Within ML-r2SCAN+rVV10 with HSE06 band edges, the indium germanate (010) [C2/m]/bismuth telluride (0001) [R3̄m] interface is found to have a valence-band edge of the film above that of the substrate of -2.15 eV.
Within ML-r2SCAN+rVV10 with HSE06 band edges, the TaRuSb(110) [F4̄3m]/barium tungstate (001) [I4₁/a] interface is found to have a valence-band edge of the film above that of the substrate of 4.44 eV.
Within ML-r2SCAN+rVV10 with HSE06 band edges, Fm-3m HfO2(110) on I-42d CuInS2(110) is found to have a valence-band edge of the film above that of the substrate of -2.53 eV.
Within ML-r2SCAN+rVV10 with HSE06 band edges, the lanthanum indate (110) [Pnma]/hafnium diselenide (0001) [P3̄m1] interface is found to have a valence-band edge of the film above that of the substrate of -0.67 eV.
the barium stannate (110) [Pm3̄m]/silicon(110) [Fd3̄m] interface, lattice match 2 was studied in ML-r2SCAN+rVV10 with HSE06 band edges, where its valence-band edge of the film above that of the substrate equals -2.78 eV.
the magnesium titanate (101̄4) [R3̄]/tin selenide (010) [Cmcm] interface, lattice match 2 was studied in ML-r2SCAN+rVV10 with HSE06 band edges, where its valence-band edge of the film above that of the substrate equals -4.06 eV.
Within ML-r2SCAN+rVV10 with HSE06 band edges, the zinc gallate (111) [Fd3̄m]/silicon(100) [Fd3̄m] interface is found to have a valence-band edge of the film above that of the substrate of -3.63 eV.
Within ML-r2SCAN+rVV10 with HSE06 band edges, the sodium bromide (100) [Fm3̄m]/indium tantalate (110) [P2/c] interface is found to have a valence-band edge of the film above that of the substrate of 0.82 eV.
the tungsten diselenide (0001) [P6₃/mmc]/barium calcium tungstate (112) [I4/m] interface was studied in ML-r2SCAN+rVV10 with HSE06 band edges, where its valence-band edge of the film above that of the substrate equals 2.01 eV.
P21/c Sr2B2O5(001) on P63mc GaN(11-20) was studied in ML-r2SCAN+rVV10 with HSE06 band edges, where its valence-band edge of the film above that of the substrate equals -1.55 eV.
Within ML-r2SCAN+rVV10 with HSE06 band edges, P-3m1 Ba5Ta4O15(0001) on Fd-3m Si(111) is found to have a valence-band edge of the film above that of the substrate of -1.16 eV.
Within ML-r2SCAN+rVV10 with HSE06 band edges, the germanium dioxide (101̄1) [P3₁21]/copper cadmium germanium sulfide (110) [Pmn2₁] interface is found to have a valence-band edge of the film above that of the substrate of -3.17 eV.
Within ML-r2SCAN+rVV10 with HSE06 band edges, the scandium nitride (100) [Fm3̄m]/lutetium fluoride (010) [Pnma] interface is found to have a valence-band edge of the film above that of the substrate of 6.28 eV.
Within ML-r2SCAN+rVV10 with HSE06 band edges, the strontium tungstate (001) [I4₁/a]/zinc sulfide (101̄0) [P6₃mc] [4H polytype] interface is found to have a valence-band edge of the film above that of the substrate of -2.44 eV.
Within ML-r2SCAN+rVV10 with HSE06 band edges, the CdZnTe₂(100) [P4̄m2] [zincblende (110)]/PZT 50/50 (110) [I4mm] [perovskite (100)] interface is found to have a valence-band edge of the film above that of the substrate of 1.62 eV.
the xenon(110) [Fm3̄m]/sodium fluoride (100) [Fm3̄m] interface was studied in ML-r2SCAN+rVV10 with HSE06 band edges, where its valence-band edge of the film above that of the substrate equals 0.41 eV.
Within ML-r2SCAN+rVV10 with HSE06 band edges, Fm-3m KF(100) on P-3m1 La2O3(0001) is found to have a valence-band edge of the film above that of the substrate of -2.88 eV.
the gadolinium aluminate (110) [Pnma]/copper indium diselenide (101) [I4̄2d] interface was studied in ML-r2SCAN+rVV10 with HSE06 band edges (remark: 4f levels left out), where its valence-band edge of the film above that of the substrate equals -2.88 eV.
the gallium arsenide (100) [F4̄3m]/copper gallium sulfide (101) [I4̄2d] interface was studied in ML-r2SCAN+rVV10 with HSE06 band edges, where its valence-band edge of the film above that of the substrate equals 0.73 eV.
R-3 MgPdF6(01-12) on Fd-3m C(111), fit 3 was studied in ML-r2SCAN+rVV10 with HSE06 band edges, where its valence-band edge of the film above that of the substrate equals -1.35 eV.
Within ML-r2SCAN+rVV10 with HSE06 band edges, the beryllium oxide (0001)B [P6₃mc]/beryllium selenide (111)B [F4̄3m] interface, lattice match 3 is found to have a valence-band edge of the film above that of the substrate of -3.67 eV.
the TmNiSb(110) [F4̄3m]/PZT 50/50 (110) [I4mm] [perovskite (100)] interface was studied in ML-r2SCAN+rVV10 with HSE06 band edges (remark: 4f levels left out), where its valence-band edge of the film above that of the substrate equals 3.11 eV.
Within ML-r2SCAN+rVV10 with HSE06 band edges, Cmce LaOS(110) on R-3m RbSmO2(10-14), fit 2 (remark: 4f levels left out) is found to have a valence-band edge of the film above that of the substrate of 1.54 eV.
Within ML-r2SCAN+rVV10 with HSE06 band edges, the RbLaS₂(0001) [R3̄m]/silicon nitride (0001) [P6₃/m] interface is found to have a valence-band edge of the film above that of the substrate of 1.61 eV.